Rough figures, taken from calculations and perturbed at random

With approximate HSE, we obtain for a pair made of lanthanum replacing hafnium and tantalum replacing hafnium in orthorhombic HfO2 (Pca2_1) (remark: the host may rearrange around La_Hf–Ta_Hf(+2); the host may rearrange around La_Hf(+2)) a pairing energy for Fermi level at the host's own trapped hole's level (positive means attraction) of -0.43 eV.

Calculations on a pair made of a substitutional boron atom and interstitial carbon in cubic C (Fd-3m) with approximate HSE yield a pairing energy for B(C)⁻ + C(i)⁻ → (B(C)–C(i))²⁻ (positive means attraction) of -0.48 eV.

Calculations on a pair made of silicon replacing gallium and silicon replacing gallium in zinc-blende GaAs with approximate HSE yield a pairing energy for neutral pair from neutral constituents (positive means attraction) of -0.47 eV.

With approximate HSE, we obtain for a pair made of fluorine replacing oxygen and an oxygen vacancy in α-quartz GeO2 (P3_121) (remark: F_O–v_O(+3) may not be converged) a pairing energy for F(O)⁺ + V(O)²⁺ → (F(O)–V(O))³⁺ (positive means attraction) of -0.61 eV.

Calculations on a pair made of a substitutional gold atom and a substitutional tellurium atom in diamond cubic Si (Fd-3m) with approximate HSE yield a pairing energy for Au(Si)⁻ + Te(Si)²⁺ → (Au(Si)–Te(Si))⁺ (positive means attraction) of 1.35 eV.

Calculations on a pair made of silicon replacing indium and zinc replacing indium in zinc-blende InP (F-43m) with approximate HSE yield a pairing energy for Fermi energy at the valence band edge (positive means attraction) of 0.4 eV.

With approximate HSE, we obtain for a pair made of lithium replacing aluminum and sulfur replacing nitrogen in wurtzite AlN (P6_3mc) a pairing energy for Li(Al)⁺ + S(N)⁺ → (Li(Al)–S(N))²⁺ (positive means attraction) of 0.81 eV.

Calculations on a pair made of arsenic replacing silicon and phosphorus replacing silicon in low quartz (SiO2) with approximate HSE (remark: the host may rearrange around As_Si–P_Si(0)) yield a pairing energy for neutral pair from neutral constituents (positive means attraction) of 4.13 eV.

With approximate HSE, we obtain for Cl on C's site next to P on Si's site in 4H-SiC (P63mc) a pairing energy for Cl(C)⁻ + P(Si)⁺ + e⁻ → (Cl(C)–P(Si))⁻ (positive means attraction) of 1.53 eV.

Calculations on a pair made of gallium replacing indium and zinc replacing indium in cubic In2O3 with approximate HSE yield a pairing energy for neutral pair from neutral constituents (positive means attraction) of 0.25 eV.

Calculations on a pair made of cadmium replacing gallium and a gallium vacancy in wurtzite GaN (P6_3mc) with approximate HSE (remark: Cd_Ga–v_Ga(+2) can rearrange into a lower defect; the host may rearrange around Cd_Ga–v_Ga(+2); Cd_Ga–v_Ga can rearrange into a lower defect) yield a pairing energy for Cd(Ga)⁺ + V(Ga)⁺ → (Cd(Ga)–V(Ga))²⁺ (positive means attraction) of 2.52 eV.

Calculations on a pair made of titanium replacing silicon and a nitrogen vacancy in beta-Si3N4 with approximate HSE yield a pairing energy for Fermi energy at the conduction band edge (positive means attraction) of 0.62 eV.

Calculations on a pair made of carbon replacing oxygen and hydrogen in an interstitial position in alpha-Al2O3 (R-3c) with approximate HSE yield a pairing energy for C(O)²⁺ + H(i)⁺ → (C(O)–H(i))³⁺ (positive means attraction) of 0.08 eV.

With approximate HSE, we obtain for a pair made of cadmium replacing gallium and a gallium vacancy in zinc-blende GaP (remark: Cd_Ga–v_Ga can rearrange into a lower defect; v_Ga can rearrange into a lower defect) a pairing energy for Cd(Ga)⁻ + V(Ga)²⁻ → (Cd(Ga)–V(Ga))³⁻ (positive means attraction) of -0.63 eV.

Calculations on Mg on Zr's site next to N on O's site in monoclinic ZrO2 (P21/c) with approximate HSE (remark: the host may rearrange around N_O(+3)) yield a pairing energy for Mg(Zr)²⁻ + N(O)³⁺ → (Mg(Zr)–N(O))⁺ (positive means attraction) of 2.73 eV.

Calculations on a pair made of lanthanum replacing zirconium and lanthanum replacing zirconium in monoclinic ordered Hf0.5Zr0.5O2 (Pc) (ordered alloy phase) with approximate HSE (remark: La_Zr–La_Zr(+1) has rearranged away from the named sites; the host may rearrange around La_Zr–La_Zr(+1); a lower state of La_Zr–La_Zr(+1) may be missing; the host may rearrange around La_Zr(+1)) yield a pairing energy for La(Zr)⁰ + La(Zr)⁺ → (La(Zr)–La(Zr))⁺ (positive means attraction) of 1.53 eV.

With approximate HSE, we obtain for a pair made of boron replacing germanium and fluorine in an interstitial position in zinc-blende Si0.5Ge0.5 (ordered alloy phase) (remark: B_Ge–F_i can rearrange into a lower defect; F_i can rearrange into a lower defect) a pairing energy for Fermi energy at the conduction band edge (positive means attraction) of -0.26 eV.

Calculations on a pair made of titanium replacing gallium and a gallium vacancy in β-Ga2O3 (C2/m) with approximate HSE (remark: v_Ga can rearrange into a lower defect) yield a pairing energy for neutral pair from neutral constituents (positive means attraction) of 2.77 eV.

Calculations on a pair made of yttrium replacing lanthanum and yttrium replacing lanthanum in hexagonal La2O3 with approximate HSE (remark: a level of Y_La(-1) may be missing) yield a pairing energy for Fermi energy at the conduction band edge (positive means attraction) of -0.15 eV.

Calculations on Al on Ge's site next to Si on Ge's site in diamond-cubic Ge (Fd-3m) with approximate HSE yield a pairing energy for Fermi energy at the conduction band edge (positive means attraction) of -0.29 eV.

With approximate HSE, we obtain for a pair made of beryllium replacing boron and beryllium replacing boron in cubic BAs (F-43m) a pairing energy for neutral pair from neutral constituents (positive means attraction) of 0.59 eV.

With approximate HSE, we obtain for a pair made of an oxygen vacancy and hydrogen in an interstitial position in cassiterite (SnO2) (remark: the atom fills the vacancy) a pairing energy for Fermi energy at the conduction band edge (positive means attraction) of 0.64 eV.

Calculations on a pair made of nitrogen replacing oxygen and an aluminum vacancy in rhombohedral perovskite LaAlO3 with approximate HSE yield a pairing energy for N(O)⁻ + V(Al)³⁻ → (N(O)–V(Al))⁴⁻ (positive means attraction) of -1.14 eV.

Calculations on a pair made of aluminum replacing yttrium and an yttrium vacancy in bixbyite Y2O3 with approximate HSE (remark: the host may rearrange around Al_Y–v_Y(0)) yield a pairing energy for neutral pair from neutral constituents (positive means attraction) of 0.96 eV.